All results below come from a machine-learned surrogate that estimates what the named method would give; none is a calculation or measurement. Some random noise has been added.

Entry for the Au (001)/NaCl (110) stack with Mn at 9.1 atoms per nm² between the layers (remark: not checked against measurements): ML-estimated r2SCAN meta-GGA work of separation (relaxed, with the impurity staying on whichever surface gives the lower energy) = 0.6 J m⁻².
In the ML-estimated r2SCAN meta-GGA description of rutile-type TiO2 (110) coated with Ga (010), with 4.4e14 atoms/cm² of P at the boundary (remark: not checked against measurements), the film-substrate work of separation (including relaxation, with the impurity remaining on the surface where it is more stable) is 0.56 J m⁻².
The film-substrate work of separation (including relaxation, with the impurity remaining on the surface where it is more stable) obtained with ML-estimated r2SCAN meta-GGA for the Au (111)/Ta2Si (112) boundary decorated with C at an areal density of 9.1 nm^-2 (remark: not checked against measurements) is 1.4 J m⁻².
The ML-estimated r²SCAN+rVV10 value of the work of separation (relaxed, with the impurity staying on whichever surface gives the lower energy) for TiAl (101) in contact with BeAl2O4 (101) across an interface containing O at 6.2 atoms per nm² (remark: this method failed a lab check: a work of adhesion's change between two substrates) is about 1.8 J m⁻².
Method: ML-estimated r2SCAN meta-GGA; property: relaxed film-substrate work of separation; structure: TiN (001) deposited over N at an areal density of 7.2 nm^-2 on corundum-type Al2O3 (0001) (remark: not checked against measurements); value: about 0.8 J m⁻².
We report the ML-estimated r²SCAN+rVV10 relaxed work of separation (impurity left on the energetically preferred surface) for Y-terminated YB2 (0001) coated with NiAl (110), with 8.5 atoms/nm² of B at the boundary (remark: this method has passed no lab check, and failed one on pairs that react) as 2.99 J m⁻².
The ML-estimated r2SCAN meta-GGA number for the film-substrate work of separation (including relaxation, with the impurity remaining on the surface where it is more stable) of Zn (0001) in contact with Ti-terminated Ti5Si3 (10-11) across an interface containing N at 6.6 atoms per nm² (remark: not checked against measurements) is 0.84 J m⁻².
With ML-estimated r2SCAN meta-GGA, the work of separation after relaxation for the Mo (110)/Ti-terminated PbTiO3 (100) junction incorporating 10.7 H atoms per square nanometre (remark: not checked against measurements) is about 0.10 J m⁻².
For the Cd (0001)/Al-terminated Ti2AlN (0001) interface after the addition of a sheet density of 3.7e14 C atoms per cm² (remark: not checked against measurements), the impurity-modified work of separation expected from ML-estimated r2SCAN meta-GGA is about 0.5 J m⁻².
Question: For Ba (110) bonded to TaN-terminated Ta2N (10-11) with O at a dose of 2.8e14 cm^-2 in between (remark: this method has passed no lab check, and failed one on pairs that react), what is the relaxed work of separation in ML-estimated r²SCAN+rVV10? Answer: 1.4 J m⁻².
In ML-estimated r2SCAN meta-GGA, the work of separation (relaxed separated slabs minus the joined interface, per unit area, with the impurity on its preferred side) associated with Sn (100)/B-terminated ScB2 (0001) with a sheet density of 1.3e15 S atoms per cm² between film and substrate (remark: not checked against measurements) is 0.4 J m⁻².
The ML-estimated r²SCAN+rVV10 data give the relaxed separation work (lower of the values for leaving the impurity on the film or on the substrate) for Ir (111) on VN (001) with 1/2 ML of Cl between them (remark: this method has passed no lab check, and failed one on pairs that react) as 1.0 J m⁻².
The separation energy per unit area (after relaxation, impurity kept on the side that minimizes the energy) obtained with ML-estimated r2SCAN meta-GGA for an interface holding 13.4 atoms of Cl per square nanometre between Nb (110) and LiF (110) (remark: not checked against measurements) is 0.11 J m⁻².
